Learned estimates of DFT results for materials that may not exist (not first-principles results)

With ML-r2SCAN+rVV10, we obtain for the (130) facet of orthorhombic bismuth niobate (space group Pbcn) a valence band maximum below the vacuum level of 7.03 eV.

Calculations on the (10-2) facet of triclinic ScLu2HO5 (space group P-1) with ML-r2SCAN+rVV10 yield a valence band maximum below the vacuum level of 5.89 eV.